Estimates, from a fitted model

# ML-estimated second-order elastic constant C44 [GPa]; ML-estimated thermal conductivity λ [W/(m K)]
Os₀.₆Ru₀.₄Au 96, 33.0
Dy₂Ge₃S₆ 31.0, 1.01
BaPdIF₃ 13.7, 1.20
SrB₂ (strontium diboride) 60, 34.3
Gd₆Cr₂₃ 45.7, 9.4
GeC 178, 536
Zr3Si 60, 6.6
Fe₀.₁₆Zn₀.₈₄ 57, 17.1
Ni₀.₉₂Co₀.₀₈ 130, 120
Mg₁.₇₅Cd₀.₂₅Si 45.3, 4.08
K0.5Rb0.5F 10.7, 2.12
Fe₂.₈₈Pd₀.₁₂Sn 52, 11.1
EuCu₂Sn₂ 32.0, 25.3
Al2P25 16.0, 5.5
HfSi₂CO₈ 40.7, 4.62
Cs₀.₉₈S₀.₀₂ 1.31, 18.4
Si₄₁Ni₈ 59, 28.8
MoRuTi 91, 40.5
Mg₁.₈Fe₁.₂O₄ 92, 7.3
YNi₄.₃₉Ga₀.₆₁ 68, 21.6
Y₄Ni₃ 20.3, 1.96
MoSb2 71, 7.6
CsErF₄ 16.8, 1.70
CsYbFeBr6 6.1, 0.78